cubic TbZn(110)/monoclinic Ga₂O₃(100) was studied in ML-r2SCAN+rVV10 (remark: this method failed a lab check), where its W_sep equals 1.75 J/m^2.
Within ML-r2SCAN+rVV10, trigonal CaCd₂P₂(0001)/tetragonal BaWO₄(001) (remark: this method failed a lab check) is found to have a W_sep of 0.58 J/m^2.
Within ML-r2SCAN+rVV10, cubic C(110)/orthorhombic CuTe(001) (remark: this method failed a lab check) is found to have a W_sep of 0.55 J/m^2.
tetragonal AgGaTe₂(103)/hexagonal Mg(101̄0) was studied in ML-r2SCAN+rVV10 (remark: this method failed a lab check), where its W_sep equals 1.19 J/m^2.
P4/nmm Ba2OTe(001) on Fm-3m PbS(110) was studied in ML-r2SCAN+rVV10 (remark: this method failed a lab check), where its W_sep equals 0.44 J/m^2.
Within ML-r2SCAN+rVV10, cubic Ge(100)/rhombohedral RbHoSe₂(101̄4) (remark: this method failed a lab check) is found to have a W_sep of 0.72 J/m^2.
Within ML-r2SCAN+rVV10, P63/mmc Ti(10-11) on I4/mmm MoSi2(110), fit 4 (remark: this method failed a lab check) is found to have a W_sep of 4.67 J/m^2.
cubic NaI(100)/monoclinic Y₂SiO₅(101̄) was studied in ML-r2SCAN+rVV10 (remark: this method failed a lab check), where its W_sep equals 0.56 J/m^2.
cubic ZnSe(100)/cubic CaF₂(110) was studied in ML-r2SCAN+rVV10 (remark: this method failed a lab check), where its W_sep equals 0.58 J/m^2.
tetragonal ZrO₂(100)/orthorhombic CdP₂(100) was studied in ML-r2SCAN+rVV10 (remark: this method failed a lab check), where its W_sep equals 0.87 J/m^2.
Within ML-r2SCAN+rVV10, cubic SrPd₂(100)/hexagonal Mg(0001) (remark: this method failed a lab check) is found to have a W_sep of 2.13 J/m^2.
cubic Nb₃Ge(100)/tetragonal Pr₂O₂Te(103), lattice match 2 was studied in ML-r2SCAN+rVV10 (remark: this method failed a lab check), where its W_sep equals 1.70 J/m^2.
Within ML-r2SCAN+rVV10, Fm-3m Pb(110) on P63/mmc Re(0001) (remark: this method failed a lab check) is found to have a W_sep of 2.21 J/m^2.
Within ML-r2SCAN+rVV10, rhombohedral Ba₂NF(101̄4)/tetragonal AlInP₂(100) [zincblende (110)] (remark: this method failed a lab check) is found to have a W_sep of 1.07 J/m^2.
Within ML-r2SCAN+rVV10, tetragonal MoSi₂(001)/rhombohedral RhF₃(0001), lattice match 3 (remark: this method failed a lab check) is found to have a W_sep of 3.73 J/m^2.
Within ML-r2SCAN+rVV10, rhombohedral MgTiO₃(011̄2)/tetragonal CuGaSe₂(101) (remark: this method failed a lab check) is found to have a W_sep of 0.60 J/m^2.